Task: estimate the ML-r²SCANh result for Y4Nb12O35Te [No. 8].
Answer: magnetic moment 0.000 Bohr magnetons per atom

Q: What does ML-r²SCAN+U give for FrFeSi2O6 [No. 1]?
A: The magnetic moment is 0.000 Bohr magnetons per atom.

Q: What does ML-r²SCAN+rVV10 give for InGe2Sb [Pmma]?
A: The magnetic moment is 0.000 Bohr magnetons per atom.

Task: estimate the ML-r2SCAN result for CuZn2 [Pa-3].
Answer: magnetic moment 0.000 Bohr magnetons per atom

Q: What does ML-r²SCAN+U give for CrRhO4 [No. 109]?
A: The magnetic moment is 0.241 Bohr magnetons per atom.

Task: estimate the ML-PBE0 result for LuZn3Hf3F21 [No. 90].
Answer: magnetic moment 0.000 Bohr magnetons per atom

Q: What does ML-r2SCAN give for Ca2CoBiGa2O8 [No. 14]?
A: The magnetic moment is 0.000 Bohr magnetons per atom.

Q: What does ML-r2SCAN give for MgZrAg2Pb8S15 [No. 23]?
A: The magnetic moment is 0.000 Bohr magnetons per atom.

Task: estimate the ML-PBEsol result for K3Fe2Ni16Ge3 [P6/mmm].
Answer: magnetic moment 0.385 Bohr magnetons per atom

Q: What does ML-r2SCAN give for Sr2Y2As3Pt3 [Pm]?
A: The magnetic moment is 0.000 Bohr magnetons per atom.

Task: estimate the ML-r2SCAN result for Th4ZnSi3 [No. 38].
Answer: magnetic moment 0.000 Bohr magnetons per atom

Task: estimate the ML-r2SCAN result for KLaSiP8 [P21/c].
Answer: magnetic moment 0.000 Bohr magnetons per atom

Task: estimate the ML-r²SCAN+rVV10 result for C10H16N6O4S [No. 2].
Answer: magnetic moment 0.000 Bohr magnetons per atom

Q: What does ML-r2SCAN give for Y12In3Sr [P4/mmm]?
A: The magnetic moment is 0.358 Bohr magnetons per atom.

Q: What does ML-r²SCAN+rVV10 give for Ge6Sb3Au2BrO18 [No. 55]?
A: The magnetic moment is 0.000 Bohr magnetons per atom.

Q: What does ML-r²SCAN+rVV10 give for C14H12O4S8 [No. 2]?
A: The magnetic moment is 0.001 Bohr magnetons per atom.